Machine-learning estimates, not calculations

{"compound": "Pbca ZnSb(100) on P21/c Bi2O3(10-1)", "method": "surrogate r2SCAN+rVV10", "work of separation per unit area [J/m2]": 0.42}
{"compound": "film of HoRh (110) on V3Sb (100)", "method": "surrogate r2SCAN+rVV10", "work of separation per unit area [J/m2]": 3.42}
{"compound": "film of hexagonal La (0001) on Ba3P4 (010)", "method": "surrogate r2SCAN+rVV10", "remark": "this method failed a lab check: work of separation", "work of separation per unit area [J/m2]": 1.41}
{"compound": "Pb (111)/Re-ended ReB2 (0001) (rhenium diboride structure) interface", "method": "surrogate r2SCAN+rVV10", "remark": "this method has passed no lab check, and failed one on pairs that react", "interface separation energy [J/m2]": 2.55}
{"compound": "P4/mmm NbRu(101) on I4/mmm Mn2Au(103)", "method": "surrogate r2SCAN+rVV10", "work of separation per unit area [J/m2]": 3.61}
{"compound": "film of Nb5B6 (010) on HfSiO4 (101)", "method": "surrogate r2SCAN+rVV10", "remark": "this method failed a lab check: work of separation", "work of separation per unit area [J/m2]": 2.27}
{"compound": "film of HfH2 (112) on Ba3SnO (110)", "method": "surrogate r2SCAN+rVV10", "work of separation per unit area [J/m2]": 0.92}
{"compound": "film of PtAs2 (110) on BaSnO3 (110)", "method": "surrogate r2SCAN+rVV10", "work of separation per unit area [J/m2]": 1.54}
{"compound": "I23 Bi12GeO20(100) on P4/mbm RbAlF4(001)", "method": "surrogate r2SCAN+rVV10", "work of separation per unit area [J/m2]": 0.27}
{"compound": "Pm-3m ZrRh3(111) on P212121 BaSiO3(001)", "method": "surrogate r2SCAN+rVV10", "remark": "this method failed a lab check: work of separation", "work of separation per unit area [J/m2]": 1.42}
{"compound": "film of Ta2C (01-11) on InN (11-20)", "method": "surrogate r2SCAN+rVV10", "remark": "this method failed a lab check: work of separation", "work of separation per unit area [J/m2]": 3.03}
{"compound": "film of CsBr (100) on Ca4Al6O13 (100)", "method": "surrogate r2SCAN+rVV10", "work of separation per unit area [J/m2]": 0.55}